Surrogate-model predictions

4H-SiC [P63mc], Sc_Si-Zn_Si complex by surrogate HSE06 → binding energy with the Fermi level at the valence band's top 0.31 eV
monoclinic ZrO2 [P21/c], 1NN complex of Cl occupying one O site with the Co interstitial by estimated HSE06 → binding energy of the complex formed via Cl_O(+1) + Co_i(+3) → Cl_O–Co_i(+4) -0.31 eV
diamond cubic Si, extra, interstitial K atom beside Mn at a Si site by estimated HSE06 → fixed-charge binding energy (q = +2) -0.01 eV
θ-Al2O3, Ga on Al's site next to interstitial N by surrogate HSE06 (remark: shallow levels aren't counted) → transition level above valence band (+1/0) 2.35 eV
monoclinic HfO2 [P21/c], C_O-Re_Hf pair by surrogate HSE06 → binding energy (positive if they attract) (C_O(+6) + Re_Hf(+2) → C_O–Re_Hf(+8)) -2.4 eV
wurtzite GaN, Ga_i defect adjacent to the Y_Ga substitutional defect by surrogate HSE06 → pair binding energy at total charge -1 0.54 eV